Within ML-r2SCAN+rVV10, IrSb2O5 (Cc) is found to have an estimated band gap of 0.00 eV. Within ML-r2SCAN meta-GGA, Mo2AlSi3 (P3112) is found to have a shear modulus of 157 GPa. Cu incorporated on the Ge sublattice in GeO (Pca21) was studied in ML-r2SCAN+rVV10 with HSE06 band edges (remark: further charges may be stable), where its transition level above valence band (0/-1) equals 0.77 eV. Within ML-r2SCAN+rVV10, RuAl(110) on Pb-ended PbTiO3(100) (tetragonal perovskite structure) (remark: this method failed a lab check) is found to have a work of separation of 1.05 J/m². Co8Ni7AsPPt2 (C2/m) was studied in ML-r2SCAN meta-GGA, where its bulk modulus equals 207 GPa. ordered Ga0.75In0.25P (P2/m) was studied in ML-r2SCAN meta-GGA, where its electronic permittivity equals 9.6. LiHg2O2I (P6222) was studied in ML-HSE06 hybrid DFT, where its electronic permittivity equals 4.84. Within ML-r2SCAN+D3, amorphous Sb23Sn9Te42S26 (remark: a learned potential made the glass) is found to have a formation energy of -0.10 eV/atom. LaAcCr2O8 (I-4m2) was studied in ML-r2SCAN+U and HSE06, where its electronic permittivity equals 3.80. amorphous La60Si33Mg7 oxide was studied in ML-HSE06 hybrid DFT (remark: a learned potential made the glass), where its estimated gap with tail states equals 5.44 eV. Within ML-HSE06 hybrid DFT, Sc incorporated on the Al sublattice in Al4SnO7 (Pmn21) (remark: further charges may be stable) is found to have a transition level above valence band (+1/0) of 0.47 eV. Within ML-r2SCAN+rVV10, non-crystalline Si11B66N23 (at.%, 2.124 g/cm3) (remark: a learned potential made the glass) is found to have a Young's modulus of 189 GPa. a cubic C(100)/monoclinic ScTaO4(110) junction was studied in ML-r2SCAN+rVV10 (remark: this method failed a lab check), where its work of separation equals 1.79 J/m². Within ML-r2SCAN, quasi-harmonic to first order, Na2Sr6Mg9Sn7 (I-4m2) is found to have a mean linear thermal expansion at 300 K by r2SCAN of 18.5 10⁻⁶/K. GaAg2AuSe2O9 (P-4m2) was studied in ML-r2SCAN meta-GGA (remark: without LO-TO splitting), where its top optical phonon equals 890 cm-1. the BaThF6(0 0 1) surface (Cmme) (from the bulk band edges) was studied in ML-r2SCAN meta-GGA, where its ionization energy equals 8.34 eV.